{"formula": "orthorhombic LaCu4Al", "sg": "#51", "xc": "ML-r2SCAN", "plasma frequency [eV]": 3.86}
{"formula": "monoclinic W3Te2Se4", "sg": "#12", "xc": "ML-r2SCAN+rVV10", "plasma frequency [eV]": 1.14}
{"formula": "rhombohedral Cu3SiAgPd", "sg": "#166", "xc": "ML-r2SCAN", "plasma frequency [eV]": 5.93}
{"formula": "triclinic Zr4TiMn5Rh4", "sg": "#2", "xc": "ML-r2SCAN", "plasma frequency [eV]": 1.94}
{"formula": "tetragonal Sn2Pd3", "sg": "#123", "xc": "ML-r2SCAN", "plasma frequency [eV]": 5.58}
{"formula": "tetragonal Pd4Sn3", "sg": "#139", "xc": "ML-r2SCAN", "plasma frequency [eV]": 5.67}
{"formula": "ScCrAl4", "sg": "F-43m", "xc": "ML-r2SCAN", "plasma frequency [eV]": 2.39}
{"formula": "tetragonal Hf3Mn2Fe", "sg": "#123", "xc": "ML-r2SCAN", "plasma frequency [eV]": 3.91}